Approximate values from a learned model for possibly hypothetical materials (not simulated directly)

Ba6Pu3Cd2RuO18 [P2221] by ML-DFT-r2SCAN => mean electron mass 22.6 electron masses
BaZn2MnF8 [I-4] by ML-r2SCAN+U => mean electron mass 0.52 electron masses
Pt5Tl2Se6 [P21/c, #14] by ML-DFT-r2SCAN => mean electron mass 0.58 electron masses
MgSi2Ag2O8 [C2/c, #15] by ML-DFT-r2SCAN => mean electron mass 3.6 electron masses
Ag2LiSbO4 [I-42m, #121] by ML-DFT-r2SCAN => mean electron mass 0.31 electron masses
Sn8Ag7GaAl7NaSe32 [R-3, #148] by ML-HSE06 + spin-orbit coupling => mean electron mass 0.222 electron masses
TcBr2ClF [P21/c, #14] by ML-r2SCAN+rVV10 => mean electron mass 12.2 electron masses
C12H16N4NiO4S [C2/c, #15] by ML-r2SCAN+rVV10 => mean electron mass 10.3 electron masses
ordered RbNa0.5Li0.5S [Ibam, #72] by ML-r2SCAN+rVV10 => mean electron mass 0.33 electron masses
Ti5Mn3Y3Ca5O24 [P1, #1] by ML-r2SCAN+U => mean electron mass 1.81 electron masses
Li7BiTe2 [P2/m] by ML-r2SCAN+rVV10 => mean electron mass 0.37 electron masses
C14H13BrO3 [P-1, #2] by ML-r2SCAN+rVV10 => mean electron mass 7.5 electron masses
ordered La2PBr0.75Cl0.25O [Pc, #7] by ML-r2SCAN+rVV10 => mean electron mass 0.83 electron masses
WCrF6 [R-3, #148] by ML-r2SCAN+rVV10 => mean electron mass 3.0 electron masses
Ba3BO3Br3 [P-1, #2] by ML-r2SCAN+rVV10 => mean electron mass 0.50 electron masses
Li2Ni(CN)4·3H2O [P-1, #2] by ML-r2SCAN+rVV10 => mean electron mass 4.0 electron masses